Learned estimates of DFT results for possibly hypothetical materials (not calculations).

At the ML-r2SCAN+U level, neodymium ruthenium oxide (Nd₅Ru₂O₁₂) in C2/m (remark: 4f moments left out) shows a logarithmic volume derivative of the magnetic moment of 0.22.
At the ML-r2SCAN+U level, Mg2V4GaCu3O15 in P2/m shows a logarithmic volume derivative of the magnetic moment of 0.15.
According to ML-r²SCAN, Mn4Cu13PdAu9 in P42/mcm has a logarithmic volume derivative of the magnetic moment of 0.27.
At the ML-r2SCAN+U level, RuMn₂PO₆ in R3 shows a logarithmic volume derivative of the magnetic moment of 0.27.
At the ML-r²SCAN level, Sr2RuRh4As3 in P-4m2 shows a logarithmic volume derivative of the magnetic moment of 2.60.
At the ML-r2SCAN+U level, lithium manganese fluoride (Li₅MnF₈) in Cmmm shows a logarithmic volume derivative of the magnetic moment of 0.02.
According to ML-r²SCAN, Sc₇Eu₇Ce₃Ba₄K₇O₃₂ in P-1 has a logarithmic volume derivative of the magnetic moment of 0.04.
According to ML-r²SCAN, lanthanum manganese platinum arsenide (La₂MnPt₃As₄) in P-4m2 has a logarithmic volume derivative of the magnetic moment of 0.43.
At the ML-r2SCAN+U level, MgMnTi2O6 in R3 shows a logarithmic volume derivative of the magnetic moment of 0.10.
According to ML-r²SCAN, LuCo₁₁Ni₂Pt₈ intermetallic in P-3m1 has a logarithmic volume derivative of the magnetic moment of 0.46.
At the ML-r²SCAN level, radium beryllium iridium oxide (RaBe₂IrO₅) in Immm shows a logarithmic volume derivative of the magnetic moment of 0.81.
According to ML-r²SCAN, IrSrSbTe₆ in P-31c has a logarithmic volume derivative of the magnetic moment of 1.48.